## MnTi₃Sn₂(PO₄)₆ in R3, rhombohedral, (3-2-12) surface plane, from the bulk band edges
ML-DFT-HSE06 results
ionisation energy: 7.39 eV

## largely disordered Nb3Pd on amorphous ZrO2 with 2 O/nm² between them
ML-DFT-r2SCAN results
remark: a learned potential made the glass
unrelaxed Wad: 3.58 J/m^2

## BaAgSb in I-4c2
ML-DFT-r2SCAN results
remark: without LO-TO splitting
highest-frequency Γ mode without LO–TO splitting: 135 cm⁻¹

## RbAg₃Te₂ (rubidium silver telluride) in C2/m, monoclinic
ML-DFT-HSE06 results
electronic dielectric constant: 7.30

## a-AsSbTe (atomic ratio As:Sb:Te = 7:9:84)
an ML model of a learned potential results
mass density: 5.91 g cm⁻³

## YInO₂S in P3m1, trigonal
ML-DFT-r2SCAN results
estimated bandgap energy: 2.17 eV

## R-3m Sr2NI(0001) on Pm-3m Ca3PN(100)
ML-r2SCAN+rVV10 results
remark: this method failed a lab check
work of separation: 0.39 J/m^2

## RhSe in R-3m, (0001) surface
ML-DFT-r2SCAN results
ΔE_OH* (r2SCAN): 1.29 eV

## CuGaMoO₅ (copper gallium molybdenum oxide) in Pbcn, orthorhombic, one molybdenum and one gallium atom with their lattice sites swapped, charge: 0
ML-r2SCAN+U results
antisite pair formation energy (nearby sites): 1.83 eV

## SrCa₂Zn₄ intermetallic in Immm, orthorhombic, one zinc and one strontium atom with their lattice sites swapped, charge: 0
ML-DFT-r2SCAN results
antisite pair formation energy (nearby sites): 2.16 eV

## Tm2OS2 in P21/c
ML-DFT-r2SCAN results
electronic dielectric constant: 5.76

## Fe3Te in P63/mmc
ML-DFT-r2SCAN results
estimated bandgap energy: 0.00 eV

## a-ZrNH (atomic ratio Zr:N:H = 70:17:13, 2.251 g/cm3)
ML-DFT-r2SCAN results
remark: a learned potential made the glass
static dielectric constant: 17.2

## La₁₉Hf₆Sb₁₃As₂ in Imm2, orthorhombic, (101) surface plane
ML-DFT-r2SCAN results
r²SCAN adsorption energy of O: -3.48 eV

## MgNiAs₄O₁₂ in C2/c, monoclinic
ML-r2SCAN+U results
ΔEf: -1.60 eV atom⁻¹

## Na₄Ag₄P₂S in C2/m, monoclinic
ML-DFT-r2SCAN results
ε∞ (r2SCAN): 8.6

## KLaSe2 in R-3m
ML-DFT-r2SCAN results
elastic shear modulus: 21.0 GPa

## amorphous silicon-antimony-tellurium (15 at.% Si, 31 at.% Sb and 54 at.% Te)
ML-r2SCAN+D3 results
remark: a learned potential made the glass
estimated band gap (tail states excluded): 1.16 eV

## RbErZnSe₃ (rubidium erbium zinc selenide) in Cmcm, orthorhombic, P at the Se position (PSe)
an ML model of the study of a defect (r2SCAN+rVV10, against HSE06's band edges) results
remark: further charges may be stable
ΔEf of the defect at midgap under optimal growth conditions for its formation: 0.56 eV

## interface of In₀.₈₁₂₅Ga₀.₁₈₇₅As with In₀.₁₂₅Al₀.₈₁₂₅Ga₀.₀₆₂₅As₀.₄₃₇₅Sb₀.₅₆₂₅, pseudomorphic on GaAs(001)
ML-HSE06 + spin-orbit coupling results
remark: this method failed a lab check
band offset VBM(In₀.₈₁₂₅Ga₀.₁₈₇₅As) − VBM(In₀.₁₂₅Al₀.₈₁₂₅Ga₀.₀₆₂₅As₀.₄₃₇₅Sb₀.₅₆₂₅): -0.15 eV

## KMgF₃ (100) (Pm-3m)/CuGaSe₂ (101) (I-42d), coincidence cell 2
ML-r2SCAN+rVV10 with HSE06 band edges results
band offset VBM(KMgF₃) − VBM(CuGaSe₂): -4.25 eV

## amorphous Y55Zr30Zn9Bi6 oxide
ML-DFT-r2SCAN results
remark: a learned potential made the glass
static dielectric constant: 21.0

## W₂Re₂Al₃ intermetallic in I4/mmm, tetragonal
ML-DFT-r2SCAN results
estimated bandgap energy: 0.00 eV

## interface of In₀.₁₂₅Ga₀.₈₇₅As with In₀.₃₁₂₅Al₀.₆₈₇₅As₀.₆₈₇₅P₀.₃₁₂₅, pseudomorphic on GaP(110)
ML-HSE06 + spin-orbit coupling results
remark: this method failed a lab check
band offset VBM(In₀.₁₂₅Ga₀.₈₇₅As) − VBM(In₀.₃₁₂₅Al₀.₆₈₇₅As₀.₆₈₇₅P₀.₃₁₂₅): 0.49 eV